According to ML-r2SCAN+rVV10, C6H6KLiO7 (space group P-1) has an electron effective mass of 6.8 m_0. At the ML-r2SCAN+rVV10 level, ThAl3GaPbO9 (space group No. 14) shows an electron effective mass of 1.20 m_0. According to ML-r2SCAN+U, LiMg4W3O12 (space group P21212) has an electron effective mass of 6.0 m_0. At the ML-r2SCAN+rVV10 level, EuGeBr4 (space group No. 5) shows an electron effective mass of 0.67 m_0.